All values below are estimates from a machine-learned model of what the named method would give, not calculations or measurements. Some random noise has been added.

ML-predicted r2SCAN | TaSi2(10-11) (C40 structure) coated with Tl(0001), with Mn at a coverage of 1.29 ML at the boundary (remark: not checked against measurements) | relaxed separation energy per unit area | 1.6 J/m²
According to ML-predicted r2SCAN, the dopant segregation energy (best interface site relative to the semiconductor interior, negative if the interface is preferred) for the Au (fcc)/Ge(110) heterointerface hosting Ag at an interstitial site (remark: an idealized interface) equals about -1.7 eV.
Within the ML-predicted r2SCAN approximation, the relaxed work of separation for Nb(110) on A-type sesquioxide-type La2O3(0001) with Cl at an areal density of 12.8 nm^-2 where the two meet (remark: not checked against measurements) takes the value 0.6 J/m2.
What does ML-predicted HSE06 give for the binding energy (drop in energy from two distant neutral defects to one neutral pair) of the nearest-neighbour pair of the Ge-on-Cu substitution and H at a site normally held by O in Cu2O (Pn-3m)? 1.30 eV.
With ML-predicted HSE06, the interstitial binding energy (relative to the existing neutral cluster and a distant neutral interstitial, positive if bound) for Si (Fd-3m) containing Hf at an interstitial site attached to the vacancy-centred BiV cluster is 2.89 eV.
The ML-predicted r2SCAN+rVV10 work of separation (relaxed, with the impurity staying on whichever surface gives the lower energy) for a film of Au(111) on TiSi2(010) (C49 structure) with B at a coverage of 1/4 ML at the interface (remark: this method has passed no lab check, and failed one on pairs that react) is 2.1 J/m².
